{"formula": "orthorhombic zinc diphosphide (ZnP2)", "sg": "Pna21", "xc": "ML-r²SCAN", "largest longitudinal component of the piezoelectric stress tensor in any direction [C/m²]": 0.04}
{"formula": "rhombohedral ZrInPN4", "sg": "R3", "xc": "ML-r²SCAN", "largest longitudinal component of the piezoelectric stress tensor in any direction [C/m²]": 1.18}